Fe1.06Rh0.94 [Pm-3m] is associated with an ML-estimated Debye temperature Θ_D of 337 K.
ML-estimated Debye θ [DyPdB₂] = 530 kelvin